Surrogate-model predictions

Formula & System & Method & Remark & Result \\
\hline
m-hafnium(IV) oxide & Be_Hf–Liᵢ & estimated HSE & - & E_bind for Be_Hf⁰ + Liᵢ¹⁺ → (Be_Hf-Liᵢ)¹⁺ (positive if bound) 1.31 eV \\
4H-carborundum & F_C–Mg_C & estimated HSE & shallow levels aren't counted & trap level E_t − E_v (1+/0) 1.84 eV \\